Machine-learning estimates, not calculations

Crystal & Symmetry & System & Theory & Result \\
\hline
2H-WS2 & - & Sr_W substitutional defect paired with the Cu interstitial at nearest-neighbour distance & estimated HSE06 & binding energy of the 0 complex 0.92 eV \\
zinc-blende AlAs & - & single Ta atom replacing Al as a nearest neighbour of K on the Al sublattice & estimated HSE06 & binding energy (positive if they attract) (K_Al(0) + Ta_Al(+2) → K_Al–Ta_Al(+2)) 0.39 eV \\
sapphire (Al2O3) & - & single O atom replacing Al immediately neighbouring a vacancy left by a missing Al atom & ML-HSE06 & energy released by the reaction O_Al(0) + v_Al(-3) → O_Al–v_Al(-3) 0.85 eV \\
zinc-blende InP & F-43m & Nb_In-Fe_i complex & ML-predicted HSE06 & binding energy associated with Nb_In(+1) + Fe_i(0) → Nb_In–Fe_i(+1) 0.39 eV \\
monoclinic ZrO2 & - & first-neighbour pair formed by substitutional W on the Zr site and S at a site normally held by O & ML-predicted HSE06 & fixed-charge binding energy for S_O(0) + W_Zr(+2) → S_O–W_Zr(+2) 0.42 eV \\
wurtzite ZnO & - & Ca-on-Zn substitution as a nearest neighbour of a single Fe interstitial & ML-predicted HSE06 & binding energy (positive if they attract) (Ca_Zn(0) + Fe_i(+1) → Ca_Zn–Fe_i(+1)) 0.13 eV \\
orthorhombic Si2N2O & - & complex of a fluorine atom occupying an oxygen site and an O_N substitution & estimated HSE06 & Fermi-level-dependent binding energy at the valence band's top -0.67 eV \\
rock-salt MgO & - & nearest-neighbor pair of F on the O site and C replacing an O atom & ML-predicted HSE06 & energy lowering upon pairing, C_O(-2) + F_O(+1) → C_O–F_O(-1) 1.31 eV \\
monoclinic HfO2 & - & substitutional Re on the Hf site in the first coordination shell of one Na atom in place of a host Hf atom & ML-HSE06 & equilibrium binding energy at the host's own trapped hole's level -0.5 eV \\
rutile SnO2 & - & one N atom in an interstitial position directly beside Mg occupying one Sn site & estimated HSE06 & charge-neutral pair binding energy 4.01 eV \\
HfZrO4 & Pc & Na at a site normally held by Hf paired with La on the Zr sublattice at nearest-neighbour distance, an ordered alloy & ML-HSE06 & defect-pair binding energy for La_Zr(-1) + Na_Hf(0) → La_Zr–Na_Hf(-1) 0.61 eV \\
anatase (TiO2) & - & first-neighbour pair formed by interstitial Be and a single Y atom replacing Ti & ML-estimated HSE06 & binding energy when E_F lies at the host's own trapped hole's level -0.38 eV \\